The numbers that follow are not calculations or measurements: all are machine-learned estimates of what the specified method would give. Some random noise has been added.

The ML-predicted r2SCAN number for the work of separation after relaxation of Nb(110) on Mo2C(111) (ζ-Fe2N structure) with Cl at an areal density of 6.1 nm^-2 trapped beneath the film (remark: not checked against measurements) is 0.4 J/m2.
For the impurity-modified work of separation of Rh(111) bonded to SiO2(111) (α-cristobalite structure) with 5.7 atoms/nm² of C in between (remark: not checked against measurements), ML-predicted r2SCAN yields about 0.5 J/m².
Evaluating the defect-pair binding energy (all species neutral, positive for attraction) for a complex of one Zr atom in an interstitial position and a single Sr atom replacing Si at nearest-neighbour separation in silicon with ML-predicted HSE06 gives about 2.8 eV.
Note on an interstitial Au atom bound to a vacancy decorated with two N on adjacent substitutional sites in silicon: incremental binding energy (separate cluster and interstitial minus the combined complex, all neutral) with ML-predicted HSE06 is 4.1 eV.
Using ML-predicted r2SCAN, we find that the segregation energy (energy change on moving the dopant from inside the semiconductor to its most stable interface site) for an interface between ScNi2Ga (relaxed from COD 1523490) and Si(110) containing C on a host lattice site (remark: an idealized interface) is -1.51 eV.
